# A fitted model's guesses for possibly hypothetical materials (not calculations)

When the (210) surface plane of cubic InIr4Te8 (F-43m, No. 216) is calculated with ML-r²SCAN, the work function is 4.80 eV.

When the (001) surface plane of tetragonal ScRh2Ga2 (I4/mmm, No. 139) is calculated with ML-r²SCAN, the surface energy is 1.16 J/m².

When Pd2Ge on CdS(0001) is calculated with ML-r²SCAN, the interface energy is 1.00 J/m².

When trigonal YAgS2 (P3m1, No. 156) is calculated with ML-HSE, the estimated band gap is 2.99 eV.

When a solid solution of thallium in iridium at a temperature of 650 K is calculated with ML-r²SCAN, the free energy of segregation to grain boundaries is -1.13 eV.

We ran ML-r²SCAN on trigonal Ca6Mg9Ni2S3 (P31m, No. 157) and found that its estimated band gap is 0.00 eV.

When PbZr0.25Ti0.75O3/Sr0.5Pb0.5TiO3 on SrGeO3(001) is calculated with an ML model of a dielectric-dependent hybrid + SOC (remark: this method failed a lab check), the hole barrier from the first layer into the second is -0.03 eV.

We ran ML-r²SCAN on the (010) surface plane of orthorhombic FeSi2 (iron disilicide) (Pnnm, No. 58) (from the bulk band edges) and found that its ionization potential is 5.24 eV.

We ran ML-r²SCAN on the (100) surface of Ti4GeSi7 (P-1) and found that its adsorption energy of NH3 by r2SCAN is -1.08 eV.

We ran ML-r²SCAN on amorphous Mg0.78Sc0.13Zr0.09OxNy (N/(N+O) = 0.38) (remark: a learned potential made the glass) and found that its static dielectric constant is 14.2.

We ran ML-r²SCAN on Fr5PaO5 (C2/m) (remark: without LO-TO splitting) and found that its top optical phonon is 537 cm⁻¹.

We ran ML-r2SCAN+rVV10 on monoclinic MnFeXeF8 (P2/m, No. 10) and found that its mean electron mass is 4.7 electron masses.

When palladium(001) deposited on carbon(001) (diamond type) is calculated with ML-r2SCAN+rVV10 with HSE06 band edges, the electron barrier is 4.46 eV.

We ran ML-r2SCAN+rVV10 on monoclinic AsRbGeSe3 (C2/m, No. 12) and found that its hole mass is 1.41 m_e.

When orthorhombic MnFeGaO4 (Imma, No. 74) is calculated with ML-r2SCAN+U, the estimated band gap is 0.87 eV.

When amorphous ZnO-In2O3-GeO2-Ta2O5 (30.3 mol% GeO2, 19.1 mol% In2O3 and 12.5 mol% Ta2O5, balance ZnO) is calculated with ML-r2SCAN+rVV10 (remark: a learned potential made the glass), the formation energy is -2.04 eV/atom.

We ran ML-r²SCAN on amorphous magnesium aluminum titanium oxide (Al/(Mg+Al+Ti) = 0.19, Ti/(Mg+Al+Ti) = 0.01) (remark: a learned potential made the glass) and found that its formation energy is -2.83 eV/atom.

We ran ML-r²SCAN on orthorhombic Na6GeS2O6 (Pbcn, No. 60) and found that its static permittivity is 7.4.

We ran ML-r²SCAN on TlBS3 (Pna21) and found that its static permittivity is 18.2.

We ran ML-r2SCAN+rVV10 with HSE06 band edges on P4/mmm TaRu(101) on a F-43m SiGe(110) substrate (remark: this method failed a lab check) and found that its electron barrier is 0.69 eV.

We ran ML-r²SCAN on Hf2TeO7 (C2/m) and found that its hole mass is 2.85 m_e.

When the (100) surface of Fe20Si3 (I-43d) is calculated with ML-GGA-PBEsol, the surface energy is 2.92 J/m².

We ran ML-r²SCAN on cubic Cu3NdO4 (P-43n, No. 218) and found that its shear modulus is 43.3 GPa.

When the (010) surface plane of triclinic C12H16O2 (P-1, No. 2) is calculated with ML-r²SCAN, the ionization potential is 5.23 eV.